Approximate values from a learned model for materials that may not exist (not first-principles results)

| Crystal | Symmetry | Theory | Valence band maximum below the vacuum level [eV] |
|---|---|---|---|
| monoclinic C9H4N2O4Pb(011) slab | P21/c | ML-r2SCAN+rVV10 | 6.0 |
| orthorhombic CuSiOC(131) slab | Cmce | ML-r2SCAN | 5.3 |